Neural-network predictions for known or invented materials.

SrCaZr₂O₆ (C2/c, no. 15) was studied in ML-r2SCAN, where its me* equals 1.18 m_0.
C13H13N3O2S (P-1) was studied in ML-r2SCAN+rVV10, where its me* equals 6.5 m_0.
Within ML-r2SCAN+rVV10, RbVCl₆ (C2/m, no. 12) is found to have a me* of 2.22 m_0.
BaPb₂F₆ (Immm, no. 71) was studied in ML-r2SCAN+U, where its me* equals 0.82 m_0.
Within ML-r2SCAN+rVV10, P₂TeS₆ (P31m, no. 157) is found to have a me* of 1.15 m_0.
Within ML-r2SCAN, Ba₂Sr₃Li₁₀Ce₅O₂₀ (P1, no. 1) is found to have a me* of 48 m_0.
MnFeVO₆ (P2₁/m, no. 11) was studied in ML-r2SCAN+U, where its me* equals 3.8 m_0.
Within ML-r2SCAN, Ac₄Al₃CrO₁₂ (P4/mmm, no. 123) is found to have a me* of 1.35 m_0.
Cs₃Rh₂IrSe₆ (C2/m, no. 12) was studied in ML-r2SCAN, where its me* equals 0.58 m_0.
TlMnMgCl₅ (P1, no. 1) was studied in ML-r2SCAN+U+rVV10, where its me* equals 3.4 m_0.
MgSi₄C₄O (P2₁/c, no. 14) was studied in ML-r2SCAN+rVV10, where its me* equals 0.48 m_0.
Within ML-r2SCAN+U, Mg₂VO₄ (I4/mmm, no. 139) is found to have a me* of 2.23 m_0.